Estimates, from a fitted model

# ML-estimated ΔH_f [eV/atom]; ML-estimated modulus of compression [GPa]
orthorhombic TePbO5 (Pbcm) -1.01 110
HfTeS5 -0.78 25
Fe2H6NiO7 -1.28 80
NaAl -0.06 32
Li10CrAg3Te8 -0.82 30
FeTeBr -0.44 23
MnGe2 -0.07 90
K2Al6In2S13 -1.32 28
cubic Co3B7 (Im-3m) -0.19 260
CaEu -0.09 15
Cs3CdICl6 -1.69 14
Cs3H5Sn -0.29 11
GaClO -1.89 32
Eu2Zn2O5 -2.68 140
CsNdF4 -3.94 44
CrCaS4 -1.10 48